ML estimates (not calculations).

According to ML-DFT (r2SCAN), tetragonal Ti₂PtGa₂ in I4/mmm has a density ρ of 9.2 g cm⁻³.

According to ML-r2SCAN shifted to the HSE06 gap, monoclinic Na₄AlPb₂F₁₅ in Pc has an absorption coefficient at 589 nm from direct transitions of 0.0 per μm.

According to ML-DFT (r2SCAN), hexagonal Zr₆Sn₂Sb in P6̄2m has a formation enthalpy with spin-orbit coupling of -0.61 eV/atom.

According to ML-r2SCAN+U, cubic Cu₃Ge₂Ta₂O₁₂ in Pn3̄ has a m_e* (DOS) of 12.3 m_e.

According to ML-r2SCAN+rVV10, tetragonal Ca₈AuBi₅ in I4̄ has an effective mass of holes in the c direction of 0.96 m_e.

At the ML-DFT (r2SCAN) level, monoclinic Ca₃Ga₄Au₇ in C2/m shows a Debye temp. of 200 K.

According to ML-r2SCAN+U, triclinic CrO₂Te in P1̄ has a Fermi-level density of states of 0.180 per eV per atom.

At the ML-DFT (r2SCAN) level, tetragonal Nb₅MoRuO₈ in P4/mmm shows a reflectance at a wavelength of 450 nm of 42.7 %.

According to ML-hybrid DFT (HSE06), rhombohedral TlNa₂RbBr₆ in R3 has an estimated direct band gap of 2.70 eV.

According to ML-r2SCAN+rVV10, monoclinic CrPTe₂S₂ in C2/m (absolute temperature 300 K) has a thermal-conductivity-weighted median phonon lifetime of 28.9 ps.

According to ML-DFT (r2SCAN), CsAgSeF6 in P312 has an in-plane (ab) electron effective mass of 1.54 m_e.

According to ML-r2SCAN with HSE06 band edges, Cl on O's site in Bi4Ti3O12 in Pc (in the growth that favours it most) (remark: further charges may be stable) has a defect formation energy at the valence band maximum (q = 0) of 2.75 eV.

According to ML-DFT (r2SCAN), tetragonal SrLa₂Si₂ in P4/mbm has a cohesion energy of 4.49 eV/atom.

According to ML-DFT (r2SCAN), GaTaO4 in Pnc2 has a band gap pressure coefficient of 13 meV/GPa.

According to ML-r2SCAN+U shifted to the HSE06 gap, BaBi3Co3TiO12 in R3 has a Δn (long-wavelength limit) of 0.073.

At the ML-r2SCAN+rVV10 level, triclinic FrRbUTeO₇ in P1̄ shows a maximum local magnetic moment of 0.76 μ_B.

According to ML-DFT (r2SCAN), tetragonal HfRu₄B₂ in P4₂/mnm has a transport spin polarisation of 6 %.

At the ML-DFT (r2SCAN) level, Ca4Nb2TeO12 in R3m shows a sum of IR intensities of 22867 km/mol.

According to ML-r2SCAN shifted to the HSE06 gap, orthorhombic MgHgPdWO₇ in Imma has a Δn (long-wavelength limit) of 0.192.

According to ML-r2SCAN shifted to the HSE06 gap, trigonal HfGe₂S₃O₁₅ in P3m1 has a direct optical absorption onset E_onset at 1 μm⁻¹ of 5.98 eV.

According to ML-DFT (r2SCAN), rhombohedral CaBi₂HfO₆ in R3 (absolute temperature 300 K) has a κ_lat of 1.90 W m-1 K-1.

According to ML-DFT (r2SCAN), K14Al4O13 in P21/c has a density ρ of 2.53 g cm⁻³.

According to ML-DFT (r2SCAN), hexagonal Zr₆CrSn₂ in P6̄2m has an abs(P(E_F)) of 0.2 %.

According to ML-DFT (r2SCAN), cubic TiNiCuZn in F4̄3m has a sound velocity v_T (shear mode) of 2.63 km s⁻¹.